Predictions of a model fitted to DFT for materials that may not exist.

With ML-HSE06, we obtain for C(O) in Nb3TlO8 (Cmcm, no. 63) (remark: further charges may be stable) a transition level above valence band (0/-1) of 2.18 eV.
With an ML model of a learned potential, we obtain for a-Si0.52Mg0.29Sr0.11Ta0.08O1.64 a density of 3.29 g/cm³.
With ML-r2SCAN, we obtain for the (11-21) surface of Al3LaC3 (P63mc, no. 186) a work function of 3.22 eV.
Calculations on YBaSe3 (P21/c, no. 14) with ML-r2SCAN+rVV10 yield an estimated band gap of 1.19 eV.
Calculations on a film of orthorhombic VB(010) on cubic NaBr(100) with ML-r2SCAN+rVV10 (remark: this method failed a lab check) yield a work of separation of 0.65 J/m².
With ML-r2SCAN+rVV10 with HSE06 band edges, we obtain for tetragonal BaTe3(001) with an InSe(0001) [P63/mmc] overlayer a valence offset (film less substrate) of 0.64 eV.
Calculations on Ir3Rh3Hf2 (Pmmm, no. 47) with ML-r2SCAN yield a bulk modulus of 270 GPa.
With ML-r2SCAN+rVV10, we obtain for SnCa3O (Pm-3m, no. 221) (remark: without LO-TO splitting) a top optical phonon of 323 cm-1.
With ML-r2SCAN with HSE06's shift, we obtain for a-As5Sb35Te60 (remark: a learned potential made the glass; this method failed a lab check) an estimated Tauc gap of 0.65 eV.
With ML-HSE06, we obtain for AlSrGeF (Cmcm, no. 63) an estimated band gap of 0.13 eV.
Calculations on Ni2Fe3Ga5Nb3Ba (P3m1, no. 156) with ML-r2SCAN yield an energy of formation of -0.26 eV/atom.
With ML-r2SCAN+rVV10, we obtain for FeK3Cs3P4 (C2, no. 5) a hole mass of 4.1 m_e.
Calculations on the (112) surface of La6Zr4BrN12 (Pmma) with ML-r2SCAN yield a surface energy of 1.08 J/m2.
With ML-HSE06, we obtain for C(N) in B1 AlN (remark: further charges may be stable) a transition level above valence band (0/-1) of 0.81 eV.
Calculations on GaLa3Li3RbO8 (Pna21, no. 33) with ML-r2SCAN+rVV10 yield a mean electron mass of 1.90 m_e.
Calculations on a-Mg0.68In0.23La0.09O1.16 with ML-HSE06 (remark: a learned potential made the glass) yield an estimated gap with tail states of 4.00 eV.
Calculations on a two-layer YAgP2S6 slab with ML-r2SCAN+rVV10 (remark: this method failed a lab check) yield a work of separation of 0.235 J/m².
Calculations on PbSc2Sr2F14 (R-3m, no. 166) with ML-r2SCAN yield an estimated band gap of 3.98 eV.
Calculations on Ga0.75In0.25N/Ga0.6875Al0.3125N, pseudomorphic on In0.3125Al0.25Ga0.4375N(10−10) with ML-HSE06 with spin–orbit coupling (remark: this method failed a lab check) yield a hole barrier from the first layer into the second of 0.25 eV.
With ML-r2SCAN+rVV10, we obtain for the (1 0 1) surface of Be2Sr4As2Se3 (Pnma, no. 62) a surface energy of 0.73 J/m2.
Calculations on PbSnO3/LaIn0.75Sc0.25O3, pseudomorphic on SrZr0.5Ti0.5O3(001) with an ML model of a dielectric-dependent hybrid with spin–orbit coupling (remark: this method failed a lab check) yield a hole barrier from the first layer into the second of 0.44 eV.
With ML-r2SCAN+rVV10, we obtain for a-B0.58Ta0.42O1.92 (remark: a learned potential made the glass) a formation energy of -2.73 eV/atom.
With an ML model of a dielectric-dependent hybrid with spin–orbit coupling, we obtain for β-Ga0.5Al1.5O3/β-AlGa0.5In0.5O3, pseudomorphic on β-Ga2O3(001) (remark: this method failed a lab check) an electron barrier from the first layer into the second of -1.12 eV.
Calculations on a-Ge33S16Sn30Te21 with ML-r2SCAN+rVV10 (remark: a learned potential made the glass) yield a formation energy of -0.04 eV/atom.
With ML-r2SCAN, we obtain for the (1 0 5) surface of Zr4YN5 (Immm, no. 71) a work function of 1.89 eV.
With ML-r2SCAN+rVV10, we obtain for C10H10N2O8S2Zn (P-1) a bulk modulus of 23.7 GPa.
Calculations on a film of orthorhombic TlF(001) on rhombohedral RbNdO2(0001) with ML-r2SCAN+rVV10 (remark: this method failed a lab check) yield a work of separation of 0.26 J/m².
With ML-r2SCAN with HSE06's shift, we obtain for amorphous Si92Sr8 oxynitride with 39% N (remark: a learned potential made the glass; this method failed a lab check) an estimated Tauc gap of 5.25 eV.
With ML-r2SCAN+rVV10, we obtain for bilayer Mg3Ge4O10(OH)2 (remark: this method failed a lab check) a work of separation of 0.316 J/m².
Calculations on Ga3Ni2Sc (I4/mmm, no. 139) with ML-PBEsol yield an estimated band gap of 0.00 eV.
With ML-r2SCAN, we obtain for K2TlY2ScS6 (C2/m) (remark: without LO-TO splitting) a top optical phonon of 310 cm-1.
Calculations on NbRh3 on AlGaSb2(110) with ML-r2SCAN with HSE06 band edges (remark: this method failed a lab check) yield an electron barrier of 0.53 eV.